Surrogate-model predictions

At the surrogate r²SCAN+rVV10 level, Im-3m Mo(110) on Pnma GeSe(001) (remark: this method failed a lab check: work of separation) shows an interfacial work of separation of 2.61 J m⁻².

According to surrogate r²SCAN+rVV10, CuAu(101) on Y2SiO5(−111) (X2 oxyorthosilicate structure) (remark: this method failed a lab check: a work of adhesion's change between two substrates) has an interfacial work of separation of 1.03 J m⁻².

At the surrogate r²SCAN+rVV10 level, a film of Sr(111) on La2SiO5(100) (remark: this method failed a lab check: a work of adhesion's change between two substrates) shows an interfacial work of separation of 0.76 J m⁻².

At the surrogate r²SCAN+rVV10 level, Mn5Si3-type Ti5Si3(10-10) on top of orthorhombic ScGe(111) shows an interfacial work of separation of 2.8 J m⁻².

At the surrogate r²SCAN+rVV10 level, hexagonal NaO(10-10) on top of rhombohedral KPrO2(10-14) shows an interfacial work of separation of 0.87 J m⁻².

At the surrogate r²SCAN+rVV10 level, cubic Mo3Si(110) on top of rhombohedral RbErO2(10-14) (remark: this method failed a lab check: work of separation) shows an interfacial work of separation of 1.63 J m⁻².

According to surrogate r²SCAN+rVV10, tetragonal Zr5Te4(110) on top of cubic LaN(100) (remark: this method failed a lab check: work of separation) has an interfacial work of separation of 1.37 J m⁻².

At the surrogate r²SCAN+rVV10 level, body-centered cubic Li(110) on top of cubic Rb2TeCl6(100) (remark: this method failed a lab check: work of separation) shows an interfacial work of separation of 1.24 J m⁻².

According to surrogate r²SCAN+rVV10, B2 PrCd(111) on top of cubic AuZn(110) has an interfacial work of separation of 2.2 J m⁻².

At the surrogate r²SCAN+rVV10 level, tetragonal Mo2N(001) on top of anti-ThCr2Si2-type Gd2BiO2(001) shows an interfacial work of separation of 2.67 J m⁻².

According to surrogate r²SCAN+rVV10, cubic RuTe2(110) on top of cubic CdTe(110) has an interfacial work of separation of 0.8 J m⁻².

According to surrogate r²SCAN+rVV10, inverse perovskite Ti3AlN(110) on top of orthorhombic ScAlO3(001) (remark: this method failed a lab check: work of separation) has an interfacial work of separation of 2.68 J m⁻².

At the surrogate r²SCAN+rVV10 level, cubic Laves phase NdMg2(111) on top of A15 W(111) shows an interfacial work of separation of 3.58 J m⁻².

According to surrogate r²SCAN+rVV10, FeB-type TiB(101) on top of cubic NaCl(100) (remark: this method failed a lab check: work of separation) has an interfacial work of separation of 0.91 J m⁻².

At the surrogate r²SCAN+rVV10 level, Fm-3m ZrC(100) on F-43m CdSe(100) (remark: this method failed a lab check: work of separation) shows an interfacial work of separation of 0.74 J m⁻².

At the surrogate r²SCAN+rVV10 level, bcc Cr(100) on top of tetragonal Ta2Se(001) shows an interfacial work of separation of 1.22 J m⁻².